Estimates for ideal, clean interfaces

cobalt(100) [Fm-3m]/strontium telluride (100) [Fm-3m] stack
functional: surrogate r2SCAN+rVV10
remark: this method failed a lab check: work of separation
work of separation: 1.2 J/m²

Sr2Ru3O10(100) [C2/m]/IGZO(11-20) [R3m] stack
functional: surrogate r2SCAN+rVV10
remark: this method failed a lab check: work of separation
work of separation: 0.8 J/m²

P63/mmc AlTi4N3(0001) on I-42d AgAlTe2(110)
functional: surrogate r2SCAN+rVV10
remark: this method failed a lab check: work of separation
work of separation: 2.4 J/m²

Cmcm CrB(010) on C2/m As2Te3(100)
functional: surrogate r2SCAN+rVV10
remark: this method failed a lab check: work of separation
work of separation: 3.1 J/m²

R-3c Al6Ge5(10-11) on R-3m LiCoO2(0001)
functional: surrogate r2SCAN+rVV10
work of separation: 0.7 J/m²

LuPd(100) [Pm-3m]/tantalum nitride (10-10) [P-6m2] stack
functional: surrogate r2SCAN+rVV10
work of separation: 3.3 J/m²

molybdenum mononitride (10-11) [P63mc]/Sr3As4(010) [Fdd2] stack
functional: surrogate r2SCAN+rVV10
remark: this method failed a lab check: work of separation
work of separation: 1.8 J/m²

niobium monoxide (100) [Pm-3m]/palladium diarsenide (100) [Pa-3] stack
functional: surrogate r2SCAN+rVV10
work of separation: 3.2 J/m²

Pm-3m NbRh3(110) on P-62m Pd2Si(10-10)
functional: surrogate r2SCAN+rVV10
work of separation: 3.9 J/m²

magnesium(0001) [P63/mmc]/yttrium disilicide (10-11) [P6/mmm] stack
functional: surrogate r2SCAN+rVV10
work of separation: 1.4 J/m²

rubidium hexachloroplatinate (111) [Fm-3m]/beryllium selenide (111)A [F-43m] stack
functional: surrogate r2SCAN+rVV10
work of separation: 0.7 J/m²

I4/mmm NbPd3(112) on Pnma LaRhO3(110)
functional: surrogate r2SCAN+rVV10
remark: this method failed a lab check: work of separation
work of separation: 2.9 J/m²

titanium nitride (100) [Fm-3m]/strontium hydride (100) [Pnma] stack
functional: surrogate r2SCAN+rVV10
remark: this method failed a lab check: work of separation
work of separation: 1 J/m²

nickel antimonide (10-11) [P63/mmc]/scandium digermanide (021) [Cmcm] stack
functional: surrogate r2SCAN+rVV10
work of separation: 2.2 J/m²

molybdenum diselenide (0001) [P63/mmc]/barium magnesium niobate (0001) [P-3m1] stack
functional: surrogate r2SCAN+rVV10
work of separation: 0.4 J/m²

Fm-3m ScB12(100) on Pm-3n Nb3Te(100)
functional: surrogate r2SCAN+rVV10
work of separation: 4.7 J/m²

hafnium diselenide (0001) [P-3m1]/Bi2Te2Se(0001) [R-3m] stack
functional: surrogate r2SCAN+rVV10
work of separation: 0.2 J/m²

PtCoO2(0001) [R-3m]/indium monotelluride (111) [Fm-3m] stack
functional: surrogate r2SCAN+rVV10
work of separation: 3.1 J/m²

actinium(100) [Fm-3m]/Sr3Ti2O7(001) [I4/mmm] stack
functional: surrogate r2SCAN+rVV10
remark: this method failed a lab check: work of separation
work of separation: 1.5 J/m²

Pd(111) on B-ended ScB2(11−21) (aluminium diboride structure)
functional: surrogate r2SCAN+rVV10
remark: this method has passed no lab check, and failed one on pairs that react
work of separation: 4.6 J/m²

tin(110) [I41/amd]/boron arsenide (110) [F-43m] stack
functional: surrogate r2SCAN+rVV10
remark: this method failed a lab check: work of separation
work of separation: 1.2 J/m²

Pm-3m ErMg(110) on Pmmn Cu3Al(100)
functional: surrogate r2SCAN+rVV10
work of separation: 2.8 J/m²

molybdenum phosphide (0001) [P-6m2]/platinum manganese (101) [P4/mmm] stack
functional: surrogate r2SCAN+rVV10
work of separation: 4.3 J/m²

Pt2Ge3(001) [Pnma]/bismuth oxyselenide (112) [I4/mmm] stack
functional: surrogate r2SCAN+rVV10
remark: this method failed a lab check: work of separation
work of separation: 1.2 J/m²